Estimates for ideal, clean interfaces

surrogate r2SCAN+rVV10 run on film of Cd (10-10) on RbIO3 (11-20) (remark: this method failed a lab check: work of separation) finished: interface separation energy = 0.49 J m⁻²
surrogate r2SCAN+rVV10 run on film of SrSn (111) on LaCd (110) finished: interface separation energy = 1.47 J m⁻²